Compound & Symmetry & Theory & Second-order elastic constant C$_{12}$ [GPa] \\
\hline
BaSrFeCl$_{4}$ & Cmcm & ML-r2SCAN+U & 20 \\
Sc2PdAu & P4/mmm & ML-DFT-r2SCAN & 96 \\
KMnH$_{2}$BP$_{2}$O$_{9}$ & P2$_{1}$/c & ML-r2SCAN+U & 35 \\
ordered AgGa$_{0.5}$Al$_{0.5}$ & Cmcm & ML-DFT-r2SCAN & 73 \\
NiCrSe$_{4}$ & I4$_{1}$md & ML-DFT-r2SCAN & 26 \\
P3N & Cmmm & ML-r2SCAN+rVV10 & 26 \\
La2AgGa & Fm-3m & ML-DFT-r2SCAN & 45 \\
YNi2Zn3 & P6/mmm & ML-DFT-r2SCAN & 84 \\
Pr2CdSe4 & P31 & ML-DFT-r2SCAN & 40 \\
NbSb3(SiO4)6 & R3 & ML-DFT-r2SCAN & 27 \\
Na$_{2}$MgNpSe$_{4}$ & P2/m & ML-DFT-r2SCAN & 25 \\
zinc selenate & Cmcm & ML-r2SCAN+U & 57 \\
Ir16Si15P & Cm & ML-DFT-r2SCAN & 169 \\
BaCdS$_{2}$ & Cm & ML-r2SCAN+rVV10 and r2SCAN & 30 \\
InNb$_{6}$Au$_{6}$ & P$\bar{3}$1m & ML-DFT-r2SCAN & 134 \\
Pr4B4O11F2 & C2/c & ML-DFT-r2SCAN & 92 \\